Estimates, from a fitted model

Table. ML-estimated volume per atom [Å³ per atom].
SnH10C4TeO2 is 11.84
SnSb0.02Bi3.98Te7 is 33.3
Li2SiAs2O8 is 11.18
PrBi2Cl0.96Br0.04O4 is 17.33
Li0.072Na0.528Ba0.7Nb0.3Ti0.4O3 is 14.27
LiCe0.85Gd0.15EuH2O2 is 12.79
Ag3Ba2B6O12F is 12.74
La4Al2O9 is 15.75
Pb2Bi4ZnSe9 is 27.6
Ga3Y is 19.26
ZnCdPt3O8 is 11.92
Ru2BaSr3O9 is 14.63
V4MgSb2P4O24 is 12.48
NiAl2Zr3N is 15.62
H8O2S2I3BrN4 is 16.80
YbGaCu is 19.13